Source of all values: a machine-learned model estimating the named method's output, not calculations or measurements. Some random noise has been added.

Estimated binding energy (cost of moving the two defects far apart, all species neutral) for P substituting for Ge adjacent to Mo at a site normally held by Ge in Ge (estimated HSE06): 1.8 eV.
Next is the Cl_i defect and a single Cr interstitial on neighbouring sites in Si (Fd-3m), where estimated HSE06 puts the pair dissociation energy (energy needed to split the neutral pair into isolated neutral defects) at 0.18 eV.
Modelling one Ru atom in an interstitial position paired with Zr at an interstitial site at nearest-neighbour distance in silicon with estimated HSE06, one finds that the pair binding energy (energy of the isolated neutral defects minus that of the neutral pair) is 0.7 eV.
Using estimated HSE06, we find that the binding energy (separated minus paired, all defects neutral) for the Ta-on-Ge substitution adjacent to a single Ba atom replacing Si in SiGe is 3.15 eV.
Density functional theory with estimated HSE06 puts the pair stabilization energy (energy saved by combining two neutral defects into a neutral complex) for a substitutional Pd atom next to an extra Ni atom between lattice sites in germanium at 1.6 eV.
System: substitutional Ca on the Si site with the Zn-on-Si substitution as its nearest neighbour in silicon; functional: estimated HSE06; binding energy (neutral pair relative to its separate neutral parts, positive if bound): about 1.90 eV.
Evaluating the total complex binding energy (summed formation energies of the neutral constituents minus that of the neutral cluster) for a monovacancy with one Al and three Be substituted in its first shell in Ge (Fd-3m) with estimated HSE06 gives 2.10 eV.
When the complex formed when Al at an interstitial site joins the dopant-decorated vacancy P2V in Si (Fd-3m) is treated with estimated HSE06, the interstitial detachment energy (cost of moving the added interstitial far from the cluster, all species neutral) is 5.7 eV.
The binding energy (drop in energy from two distant neutral defects to one neutral pair) that estimated HSE06 assigns to a pair of adjacent defects in SiGe (F-43m) comprising the B_Si substitutional defect and one Sr atom in place of a host Si atom is about 0.7 eV.
Method: estimated HSE06; property: trapping energy (energy released when the neutral cluster binds one more neutral interstitial); structure: a vacancy decorated with one Al on adjacent substitutional sites in Ge after capturing one Zn atom in an interstitial position; value: 3.9 eV.
Note that the estimated HSE06 pair binding energy (energy of the isolated neutral defects minus that of the neutral pair) for a defect pair in germanium with a substitutional Bi atom next to As occupying one Ge site is 0.35 eV.
In the case of the N3BiV complex in germanium (remark: all defects neutral), the cumulative binding energy from estimated HSE06 is 7.25 eV.
Within estimated HSE06, the pair binding energy for a pair of adjacent defects in SiGe, ordered as zinc blende (the real alloy is random) comprising Nb occupying one Si site and N at an interstitial site (remark: all defects neutral) comes to about 2.3 eV.
With the estimated HSE06 functional, the pair dissociation energy (energy needed to split the neutral pair into isolated neutral defects) for a single Na interstitial paired with an interstitial Hf atom at nearest-neighbour distance in Si (Fd-3m) works out to 0.65 eV.
System: the Ru_Si substitutional defect paired with one F atom in an interstitial position at nearest-neighbour distance in SiGe, ordered as zinc blende (the real alloy is random); functional: estimated HSE06; pair binding energy (energy of the isolated neutral defects minus that of the neutral pair): 0.70 eV.
Property: binding energy (cost of moving the two defects far apart, all species neutral); system: a defect pair in SiGe with W occupying one Ge site next to a single Ru atom replacing Ge; estimated HSE06 value: about 0.5 eV.
Note on the H-on-Ge substitution and the Sc_Si substitutional defect on neighbouring sites in SiGe, ordered as zinc blende (the real alloy is random): pair binding energy (energy of the isolated neutral defects minus that of the neutral pair) with estimated HSE06 is 2.5 eV.
The estimated HSE06 result for the full dissociation energy (cost of separating the cluster into a vacancy and individual dopants, all neutral) of the vacancy-dopant cluster B2BiV in germanium is 2.2 eV.
